Every entry in this file is a machine-learned estimate of what the listed functional would return, not a calculated or measured result. Some random noise has been added.

The ML-estimated HSE06 number for the defect binding energy (pair and separate parts all uncharged, positive means bound) of the nearest-neighbour pair of an added Cu atom on top of the layer and a single H atom replacing Mo in monolayer MoTe2 is about 2.3 eV.
For the first-neighbour pair formed by one Ag atom in place of a host La atom and one Bi atom in place of a host O atom in rhombohedral LaAlO3 (remark: all defects neutral), the defect-defect binding energy expected from ML-estimated HSE06 is 4.5 eV.
The ML-estimated HSE06 data give the defect binding energy (pair and separate parts all uncharged, positive means bound) for BN (F-43m) containing substitutional Cd on the B site and the N interstitial as nearest neighbours as about 1.4 eV.
The table lists the ML-estimated HSE06 neutral complex binding energy for a defect pair in monolayer MoTe2 with an adsorbed Fe atom next to an extra Hf atom on the monolayer as about 0.44 eV.
For the 1NN complex of one Au atom in an interstitial position with Zr occupying one Ga site in crystalline InGaZnO4, with Ga and Zn ordered in rows (remark: all defects neutral), the binding energy at the ML-estimated HSE06 level of theory is about 1.6 eV.
The binding energy (separated minus paired, all defects neutral) for the N_F substitutional defect as a nearest neighbour of the Sr-on-Ca substitution in fluorite CaF2, according to ML-estimated HSE06, is 0.3 eV.
The ML-estimated HSE06 number for the pair binding strength (energy by which the neutral pair lies below its separate neutral constituents) of a pair of adjacent defects in SnO comprising As on the O sublattice and interstitial Cu is 0.5 eV.
ML-estimated HSE06 | one H atom in an interstitial position and Si at a site normally held by Ce on neighbouring sites in fluorite CeO2 | association energy (energy released on pairing, with all species neutral) | 2.65 eV
In the case of an extra Au atom between lattice sites as a nearest neighbour of Al at an interstitial site in WS2 (P63/mmc), the neutral binding energy (referenced to the two isolated neutral defects, positive if pairing is favoured) from ML-estimated HSE06 is about 0.64 eV.
Result for a single Mo atom replacing Ca immediately neighbouring Na at a site normally held by Ca in fluorite CaF2, ML-estimated HSE06 level, neutral complex binding energy: 7.25 eV.
In the ML-estimated HSE06 description of the nearest-neighbour pair of the S-on-Mo substitution and Ge substituting for Te in monolayer MoTe2, the pair stabilization energy (energy saved by combining two neutral defects into a neutral complex) is 1.5 eV.
Entry for the Ta interstitial in the first coordination shell of interstitial Zr in 4H-SiC: ML-estimated HSE06 neutral-pair binding energy (positive when the pair is more stable than its separate neutral parts) = 3.41 eV.
We consider C on the N sublattice with substitutional Br on the N site as its nearest neighbour in bulk hexagonal BN, for which the ML-estimated HSE06 binding energy (drop in energy from two distant neutral defects to one neutral pair) is about 5.3 eV.
